Machine-learning estimates, not calculations

Cl on C's site next to O on C's site in 4H-SiC (space group P63mc) was studied in ML-predicted hybrid DFT (HSE06) (remark: shallow levels aren't counted), where its (+/0) defect level above the top of the valence band equals 2.56 eV.